Machine-learning estimates, not calculations

Crystal	Space group	System	Theory	Remark	Result
ferroelectric orthorhombic HfO2	-	substitutional beryllium on the hafnium sublattice paired with an extra, interstitial sodium atom	ML-estimated HSE06	-	Fermi-level-dependent binding energy at mid-gap 1.52 eV
m-ZrO2	-	Ba at a site normally held by Zr next to the Ni interstitial	surrogate HSE06	-	binding energy (positive if they attract) (Ba_Zr(-1) + Ni_i(+2) → Ba_Zr–Ni_i(+1)) 1.15 eV
3C-SiC	F-43m	substitutional B on the C sublattice paired with a N atom at an interstitial site	surrogate HSE06	shallow levels aren't counted	energy of the +3/+2 transition above the valence band top 0.19 eV
corundum (Al2O3)	-	C_Al substitution paired with Li at an Al site	ML-estimated HSE06	-	binding energy for C_Al(-3) + Li_Al(-2) + 2 e⁻ → C_Al–Li_Al(-7) -1.24 eV